Sr3CaZn2S3O3 [Cm, No. 8] | ML-DFT-r2SCAN | εs: 12
a-Ta2O5–HfO2 (52.7 mol% Ta2O5, 47.3 mol% HfO2) | ML-r2SCAN+rVV10 (remark: a learned potential made the glass) | ρ: 8.1 g cm⁻³